Neural-network predictions:

magnesium tin oxide (Mg2Sn3O8) [C2/m] was studied in ML-DFT-r2SCAN, where its effective hole mass equals 3.9 m_0.
Within ML-DFT-r2SCAN, the (130) surface plane of Mg-Ir-Ga compound Mg2Ir3Ga [Cmmm] is found to have an E_vac − EF of 4.32 eV.
the La-Cu-Sn compound LaCu2Sn4 [Pnma] was studied in ML-DFT-r2SCAN, where its plasma energy equals 3.40 eV.
The (101) surface plane of strontium silver nitride (Sr5Ag2N4) [P4/ncc] was studied in ML-DFT-r2SCAN, where its DFT-r2SCAN adsorption energy of atomic hydrogen equals -1.11 eV.
francium gallium oxide (Fr3GaO3) [C2/m] was studied in ML-r2SCANh (remark: without LO-TO splitting), where its top zone-centre optical mode equals 621 1/cm.
Within ML-DFT-r2SCAN, the Zr-Pd compound Zr3Pd [P4/mmm] is found to have a plasma energy of 4.21 eV.
Within ML-r2SCAN with HSE06 band edges, F on O's site in BiB3O6 [P21/c] (remark: further charges may be stable) is found to have a (+1/0) donor level above the valence band of 3.83 eV.
Within ML-r2SCAN+rVV10, melt-quenched amorphous Al25.1B10.6Si3.5O60.7 (remark: a learned potential made the glass) is found to have a gravimetric density of 2.76 g/cm3.
Within ML-DFT-r2SCAN, the Ca-Fe compound Ca3Fe [Pnma] is found to have a plasma energy of 1.74 eV.
Within ML-DFT-r2SCAN, calcium zinc sulfide (CaZn15S16) [Pm] is found to have an estimated band-gap energy of 2.69 eV.
Within ML-DFT-HSE06, thulium chromium oxide (TmCrO3) [Pnma] is found to have an ε∞ of 4.58.
amorphous Si50La32Nb18 oxide was studied in ML-r2SCAN+rVV10 (remark: a learned potential made the glass), where its Young's modulus equals 71 GPa.
The (001) surface plane of Sr-Y-Ir compound SrYIr2 [Pmmn] was studied in ML-DFT-PBEsol, where its E_vac − EF equals 2.51 eV.
Within ML-r2SCAN+rVV10 with HSE06 band edges, monolayer PdSe2 on HfSiS (remark: this method failed a lab check) is found to have an electron Schottky barrier of 1.02 eV.
KBr(100) with a SrMg2N2(0001) overlayer was studied in ML-r2SCAN+rVV10 with HSE06 band edges, where its valence band offset ΔEv (positive if lower in KBr) equals 3.33 eV.
Within ML-DFT-r2SCAN, Ba12V2Ag3O7 [R3] (remark: without LO-TO splitting) is found to have a top zone-centre optical mode of 434 1/cm.
Zn3Co6Ni3P5 [P4/m] was studied in ML-DFT-r2SCAN, where its E_form equals -0.39 eV atom⁻¹.
Within ML-DFT-HSE06, Zn3(AsO4)2 [C2/c] is found to have an ε∞ of 2.92.
the Mg-Pd-Ga compound Mg2Pd4Ga3 [C2/m] was studied in ML-DFT-r2SCAN, where its plasma energy equals 5.94 eV.
A neutral Al vacancy in SrCa2FeAl [I-4m2] (Al-rich) was studied in ML-DFT-r2SCAN, where its energy of formation equals 1.21 eV.
t-ZrO2(001) with a RbNdSe2(10-14) overlayer was studied in ML-r2SCAN+rVV10 with HSE06 band edges (remark: 4f levels left out), where its valence band offset ΔEv (positive if lower in ZrO2) equals 3.25 eV.
Within an ML model of a dielectric-dependent hybrid + spin-orbit coupling, LaAl0.75Sc0.25O3/KTaO3 on KNbO3(001) (remark: this method failed a lab check) is found to have a valence band offset ΔEv (positive if lower in KTaO3) of 0.11 eV.
Within ML-r2SCAN+rVV10, 1L BiOI supported on Zr(10-10) is found to have an unrelaxed W_sep of 1.19 J m⁻².
Within ML-r2SCAN+rVV10, the (001) surface plane of cesium barium tantalum oxide (CsBaTaO4) [P4/nmm] is found to have a surface energy per unit area of 0.16 J m⁻².
Within ML-DFT-r2SCAN, a crystalline TaTi electrode on Al2O3 (remark: a learned potential made the glass) is found to have a rigid work of separation of 3.86 J m⁻².
Within ML-r2SCAN+rVV10, manganese vanadium selenide (Mn3VSe8) [C2] is found to have a B0 of 34.8 GPa.
ScPt3(100) deposited on MgSiAs2(100) was studied in ML-r2SCAN+rVV10 (remark: this method failed a lab check), where its separation work equals 3.11 J m⁻².
Within ML-r2SCAN+rVV10 with HSE06 band edges, Ta2C(0001) on top of PdSe2(001) (remark: this method failed a lab check) is found to have an electron Schottky barrier of 0.34 eV.
Within ML-DFT-HSE06, zinc aluminum oxide (Zn2Al2O5) [I2_12_12_1] is found to have an ε∞ of 3.24.
Within ML-DFT-HSE06, cerium cadmium phosphide (CeCdP2) [I-42d] is found to have an estimated band-gap energy of 1.05 eV.
Within ML-DFT-r2SCAN, the (102) surface plane of zirconium strontium nitride (Zr2SrN) [P2] is found to have a surface energy per unit area of 0.99 J m⁻².
a (10-1)-oriented InOI surface [P2_1/c] was studied in ML-DFT-r2SCAN, where its valence band maximum below the vacuum level equals 6.42 eV.